Machine-learning estimates, not calculations

According to ML-r²SCAN+rVV10, Fm-3m Pd(100) on Cmcm InVO4(010) (remark: this method failed a lab check: work of separation) has a work of separation (WoS) of 1.41 J/m2.
According to ML-r²SCAN+rVV10, Au (111) on a NiSb (10-11) substrate has a work of separation (WoS) of 2.23 J/m2.
At the ML-r²SCAN+rVV10 level, Fm-3m Co2MnSi(111) on Fm-3m Ni(111) shows a work of separation (WoS) of 4.12 J/m2.
According to ML-r²SCAN+rVV10, the Rh (001)–rock salt-type LiCl (110) interface (remark: this method failed a lab check: a work of adhesion's change between two substrates) has an interfacial cleavage energy of 0.77 J/m2.
At the ML-r²SCAN+rVV10 level, Zr (0001) on a CuInSe2 (101) substrate (remark: this method failed a lab check: work of separation) shows a work of separation (WoS) of 2.87 J/m2.
According to ML-r²SCAN+rVV10, tetragonal PbTiO3 (100) on a LaSF (101) substrate has a work of separation (WoS) of 1.27 J/m2.
At the ML-r²SCAN+rVV10 level, Fm-3m Pd(100) on Cmcm HfGe2(001) shows a work of separation (WoS) of 4.02 J/m2.
At the ML-r²SCAN+rVV10 level, BaMoO3 (110) on a P2O5 (100) substrate (remark: this method failed a lab check: work of separation) shows a work of separation (WoS) of 1.1 J/m2.
At the ML-r²SCAN+rVV10 level, C2/m TaSb2(10-1) on Pmn21 WTe2(001) shows a work of separation (WoS) of 0.32 J/m2.
At the ML-r²SCAN+rVV10 level, Zr2Si (101) on an IrGe (001) substrate shows a work of separation (WoS) of 3.97 J/m2.
According to ML-r²SCAN+rVV10, NiAs (10-11) on a Ta2C (10-10) substrate has a work of separation (WoS) of 4.43 J/m2.
According to ML-r²SCAN+rVV10, Mo5Si3 (101) on a Pd (111) substrate has a work of separation (WoS) of 4.68 J/m2.
According to ML-r²SCAN+rVV10, TaP (001) on a HoTl (110) substrate has a work of separation (WoS) of 3.44 J/m2.
According to ML-r²SCAN+rVV10, Ta2N (10-10) on a cubic ZnS (110) substrate (remark: this method failed a lab check: work of separation) has a work of separation (WoS) of 1.91 J/m2.
According to ML-r²SCAN+rVV10, CsAuCl3 (112) on a GaP (110) substrate has a work of separation (WoS) of 0.41 J/m2.
According to ML-r²SCAN+rVV10, LaRh (001) on a cubic CuI (100) substrate (remark: this method failed a lab check: work of separation) has a work of separation (WoS) of 1.34 J/m2.
At the ML-r²SCAN+rVV10 level, TaB2 (10-11) on a TiW (111) [bcc (111)] substrate shows a work of separation (WoS) of 4.1 J/m2.
At the ML-r²SCAN+rVV10 level, fcc Co (111) on a hexagonal MoS2 (0001) substrate (remark: this method failed a lab check: work of separation) shows a work of separation (WoS) of 1.27 J/m2.
According to ML-r²SCAN+rVV10, the V (110)–ζ-Fe2N-type V2C (110) interface (remark: this method has passed no lab check, and failed one on pairs that react) has an interfacial cleavage energy of 4.95 J/m2.
According to ML-r²SCAN+rVV10, Cmcm YGe3(010) on R-3m NaHoS2(10-14) (remark: this method failed a lab check: work of separation) has a work of separation (WoS) of 1.52 J/m2.
According to ML-r²SCAN+rVV10, Cu (110) on a Sr2SnS4 (100) substrate (remark: this method failed a lab check: work of separation) has a work of separation (WoS) of 1.02 J/m2.
At the ML-r²SCAN+rVV10 level, NbAs (103) on a CoSi2 (110) substrate shows a work of separation (WoS) of 2.43 J/m2.
At the ML-r²SCAN+rVV10 level, BaZnF4 (010) on a BiOI (001) substrate shows a work of separation (WoS) of 0.18 J/m2.
According to ML-r²SCAN+rVV10, Ta2N (10-10) on a Ni3B (001) substrate has a work of separation (WoS) of 4.51 J/m2.